V2RuIr [Immm] | ML-r2SCAN meta-GGA | bulk elastic modulus: 273 GPa
Ba2InGa [Amm2] | ML-r2SCAN meta-GGA | bulk elastic modulus: 22.9 GPa
Cr3GeC2 [P63/mmc] | ML-r2SCAN meta-GGA | bulk elastic modulus: 160 GPa
SiRhZn [Imma] | ML-r2SCAN meta-GGA | bulk elastic modulus: 164 GPa
PtAu2Se4 [P2/m] | ML-r2SCAN meta-GGA | bulk elastic modulus: 37.0 GPa
Ba2Ru3O10 [C2/m] | ML-r2SCAN+U | bulk elastic modulus: 102 GPa
C3H2F3N3S [P21/c] | ML-r2SCAN+rVV10 | bulk elastic modulus: 13.8 GPa
Hf5H4S2 [P63/mmc] | ML-DFT (PBEsol) | bulk elastic modulus: 154 GPa